Estimated by a model fitted to DFT

Pm-3m SmRh(111) on Cmcm Zr3AlN(001); ML-predicted r2SCAN+rVV10; work of separation W_sep 3.3 J/m2
CoAl (110)/ZrRu (111); ML-predicted r2SCAN+rVV10; work of separation W_sep 4.1 J/m2
R-3m B13C2(0001) on Fd-3m ZrW2(111); ML-predicted r2SCAN+rVV10; work of separation W_sep 6.2 J/m2
CuGaS2 (103)/Si (110); ML-predicted r2SCAN+rVV10; work of separation W_sep 2 J/m2
Ibam V6Si5(110) on Pnma Pd3B(001); ML-predicted r2SCAN+rVV10; work of separation W_sep 3.6 J/m2
Ni2Si (101)–In (101) interface; ML-predicted r2SCAN+rVV10 (remark: this method has passed no lab check, and failed one on pairs that react); work of separation W_sep 2.1 J/m2
Fdd2 Ba3P4(010) on Fd-3m Ge(110); ML-predicted r2SCAN+rVV10; work of separation W_sep 1.2 J/m2
ZrIr3 (100)/YN (100); ML-predicted r2SCAN+rVV10 (remark: this method failed a lab check: work of separation); work of separation W_sep 2.5 J/m2
LiGa (110)/Cu (111); ML-predicted r2SCAN+rVV10; work of separation W_sep 2.4 J/m2
Ba2ZnSb2 (110)/hexagonal CdS (10-10); ML-predicted r2SCAN+rVV10; work of separation W_sep 0.6 J/m2
MgPd (110)/hexagonal Co (0001); ML-predicted r2SCAN+rVV10; work of separation W_sep 3.1 J/m2
Os (10-11)/Rb2Se (110); ML-predicted r2SCAN+rVV10 (remark: this method failed a lab check: work of separation); work of separation W_sep 1.2 J/m2
CrO2 (100)/BaAl2Te4 (100); ML-predicted r2SCAN+rVV10 (remark: this method failed a lab check: work of separation); work of separation W_sep 0.5 J/m2
LiCl (110)–Cu (001) interface; ML-predicted r2SCAN+rVV10 (remark: this method failed a lab check: a work of adhesion's change between two substrates); work of separation W_sep 0.6 J/m2
MgPd (111)/LiGa (111); ML-predicted r2SCAN+rVV10; work of separation W_sep 2.5 J/m2
TiN (100)/YP (100); ML-predicted r2SCAN+rVV10; work of separation W_sep 0.9 J/m2
Mg (10-10)/SrCaGe (001); ML-predicted r2SCAN+rVV10 (remark: this method failed a lab check: work of separation); work of separation W_sep 0.9 J/m2
Pt (110)/TaN (11-20) (P-6m2); ML-predicted r2SCAN+rVV10; work of separation W_sep 4.8 J/m2
Tc (10-10)/NiSb (10-11); ML-predicted r2SCAN+rVV10; work of separation W_sep 3.4 J/m2
TiH2 (101)/Nd (0001); ML-predicted r2SCAN+rVV10; work of separation W_sep 1.9 J/m2
P21/m Nb2Se3(10-1) on Fm-3m ScS(100); ML-predicted r2SCAN+rVV10; work of separation W_sep 0.7 J/m2
NaHF2 (01-12)/TiCoSb (110); ML-predicted r2SCAN+rVV10; work of separation W_sep 0.5 J/m2
TbZn (110)/FeAl6 (100); ML-predicted r2SCAN+rVV10; work of separation W_sep 2.4 J/m2
CsCl (100)/CsF (100); ML-predicted r2SCAN+rVV10; work of separation W_sep 0.3 J/m2